ML-r2SCAN predicts that Mo4GaGeC2 (P-6m2) has a bulk modulus B0 of 220 GPa.

ML-r²SCAN with hybrid band edges predicts that amorphous Sr0.5Zr0.5O1.29N0.14 on 4H-SiC (remark: a learned potential made the glass; this method failed a lab check) has a conduction band offset (CBO, the insulator relative to the semiconductor) of 0.2 eV.

ML-r2SCAN predicts that the (010) surface of Sc2Cr3O12 (Pbcn) has an ionisation energy of 8.6 eV.

ML-r2SCAN predicts that a single silver impurity atom in Ti (titanium) (P63/mmc) has an enthalpy of solution from the pure element of 0.4 eV.